compound; symmetry; method; remark; result
monoclinic BaGe2O6Zn; C2/c, No. 15; ML-r²SCAN; -; static dielectric constant ε_0 10
trigonal B2BiGa2La3O12; P-3m1, No. 164; ML-r²SCAN; -; effective hole mass 2.3 mₑ
(112)-oriented tetragonal Au4CoCuLi3Pt3Se12 surface; P-4m2, No. 115; ML-r²SCAN+rVV10; -; work function Φ 5.3 eV
Al3Sc(111)/Zr-terminated SrZrO3(101) (orthorhombic perovskite type) interface; -; ML-r²SCAN+rVV10; this method failed a lab check; reversible work per unit area to separate the interface into two free surfaces 1.3 J/m^2
Al0.375Ga0.625As0.8125Sb0.1875/In0.0625Al0.9375As0.5625P0.4375 interface on GaAs(001); -; ML-HSE06 with spin–orbit coupling; this method failed a lab check; VBM of Al0.375Ga0.625As0.8125Sb0.1875 relative to In0.0625Al0.9375As0.5625P0.4375 0.8 eV
IrO2(100) [P4_2/mnm]/CaSnF6(12-32) [R-3]; -; ML-r²SCAN+rVV10; this method failed a lab check; work per unit area to separate the interface into two free surfaces 1.2 J/m^2
cubic caesium telluride; Fm-3m, No. 225; ML-r²SCAN and r²SCAN+rVV10; -; electronic part of the relative permittivity (ε_el) 3.5
orthorhombic BrCN3Nd2; Cmmm, No. 65; ML-HSE; 4f levels left out; predicted band-gap energy 2.5 eV
film of crystalline TaMgN2 on a-ZrO2, interfacial oxygen 4.5 nm⁻²; -; ML-r²SCAN; "a learned potential made the glass; this method failed a lab check"; effective work function (EWF) 4.0 eV
cubic Ca3Ga3O12Sn2; Ia-3d, No. 230; ML-r²SCAN; -; predicted band-gap energy 0.0 eV
monoclinic PdRu3Si4; P2_1/m, No. 11; ML-r²SCAN; -; intrinsic resistivity at 300 K 33 uOhm cm
MoS2(0001) [R3m]/SnSb2Te4(0001) [R-3m] interface, lattice match 2; -; ML-r²SCAN+rVV10 with HSE06 band edges; -; VBM of MoS2 relative to SnSb2Te4 -0.9 eV